Properties predicted by machine learning for real and hypothetical materials (not simulated directly).

[ML-r2SCAN meta-GGA] Sr₅Ca₃₅Ga₄As₂₈ (strontium calcium gallium arsenide) (space group Pnnm): Pugh ratio (K/G) = 1.5
[ML-r2SCAN meta-GGA] intermetallic La₃Ag₂Zn₃ (space group Cmcm): Pugh ratio (K/G) = 4.1
[ML-r²SCAN+U] NiAl2O4 (space group Pnma): Pugh ratio (K/G) = 1.8
[ML-r2SCAN meta-GGA] intermetallic MoIr₅Pt₂ (space group R3̄m): Pugh ratio (K/G) = 2.0
[ML-r2SCAN meta-GGA] Ti2NiP (space group Amm2): Pugh ratio (K/G) = 1.8
[ML-r2SCAN meta-GGA] CaP₂ (calcium phosphide) (space group Pna2₁): Pugh ratio (K/G) = 1.9
[ML-r²SCAN+rVV10] La₆GeSe₅ (space group C2/m): Pugh ratio (K/G) = 1.9
[ML-r2SCAN meta-GGA] InAsTe₃ (space group Cm): Pugh ratio (K/G) = 2.2
[ML-r2SCAN meta-GGA] Mg2CaCrN4 (space group I-42m): Pugh ratio (K/G) = 2.3
[ML-r2SCAN meta-GGA] ScNi₂GeAs (space group P4/nmm): Pugh ratio (K/G) = 3.1
[ML-r²SCAN+U] Tl₂CoCl₄ (thallium cobalt chloride) (space group Pnma): Pugh ratio (K/G) = 2.8
[ML-r2SCAN meta-GGA] HfZrNiP (hafnium zirconium nickel phosphide) (space group P2₁/m): Pugh ratio (K/G) = 1.7
[ML-r2SCAN meta-GGA] CaScO(AsO4) (space group C2/c): Pugh ratio (K/G) = 2.3
[ML-r²SCAN+rVV10] NiPd₂Se₆ (nickel palladium selenide) (space group P3̄1m): Pugh ratio (K/G) = 2.2
[ML-r²SCAN+rVV10] CuScSnS4 (space group Imma): Pugh ratio (K/G) = 2.2
[ML-r2SCAN meta-GGA] intermetallic SmAgSn (space group P6₃mc): Pugh ratio (K/G) = 1.7
[ML-r2SCAN meta-GGA] Bi4Sn3N12 (space group Im-3): Pugh ratio (K/G) = 1.8
[ML-r2SCAN meta-GGA] intermetallic Mg₂₁Zn₁₃Pt₂Au₃ (space group Fm3̄): Pugh ratio (K/G) = 1.8
[ML-r²SCAN+rVV10] BaLi₄NbCu₃O₉ (space group Pc): Pugh ratio (K/G) = 2.0
[ML-r2SCAN meta-GGA] Fe3Ag4Cl9F (space group P63/mmc): Pugh ratio (K/G) = 3.8
[ML-r2SCAN meta-GGA] intermetallic CaIn₄Ga₂ (space group Cmmm): Pugh ratio (K/G) = 4.9
[ML-r²SCAN+rVV10] Pa6AlSb2 (space group P-62m): Pugh ratio (K/G) = 2.3
[ML-r2SCAN meta-GGA] Hf₃NbSi₂ (hafnium niobium silicide) (space group Cmmm): Pugh ratio (K/G) = 1.9
[ML-r2SCAN meta-GGA] YNb5SnIr9 (space group Cmmm): Pugh ratio (K/G) = 2.5
[ML-r²SCAN+U] BaSi(PO₄)₂ (space group C2/m): Pugh ratio (K/G) = 1.5
[ML-r²SCAN+rVV10] ZnSc₂S₄ (zinc scandium sulfide) (space group P4/mmm): Pugh ratio (K/G) = 2.2
[ML-r2SCAN meta-GGA] TbPd2Si2 (space group I4/mmm): Pugh ratio (K/G) = 2.4
[ML-r2SCAN meta-GGA] RhSe₃SCl₆ (space group Pa3̄): Pugh ratio (K/G) = 1.9
[ML-r2SCAN meta-GGA] Ba5Sn3O (space group P3m1): Pugh ratio (K/G) = 1.7
[ML-r2SCAN meta-GGA] intermetallic CaIr₂Ga₃ (space group Cmcm): Pugh ratio (K/G) = 2.5
[ML-r2SCAN meta-GGA] intermetallic Sr₂Ca₄La (space group P3m1): Pugh ratio (K/G) = 1.8
[ML-r2SCAN meta-GGA] MnIn₄SnS₈ (manganese indium tin sulfide) (space group R3m): Pugh ratio (K/G) = 3.0